A fitted model's guesses for possibly hypothetical materials

When Ir with Pd in solid solution (750 K) is calculated with ML-r²SCAN, the free energy of solute segregation to grain boundaries is -0.33 eV.